Within ML-r2SCAN+rVV10, amorphous Sn66Al21In13 oxide (remark: a learned potential made the glass) is found to have a tensile modulus of 135 GPa.
Within ML-r2SCAN+rVV10, amorphous Ta60Te24B16 oxide (remark: a learned potential made the glass) is found to have a tensile modulus of 73 GPa.
Within ML-r2SCAN+rVV10, amorphous GeAlLaOxNy (Ge:Al:La = 43:43:14, O:N = 80:20) (remark: a learned potential made the glass) is found to have a tensile modulus of 112 GPa.
Within ML-r2SCAN+rVV10, amorphous Zn67Zr33 oxide (remark: a learned potential made the glass) is found to have a tensile modulus of 106 GPa.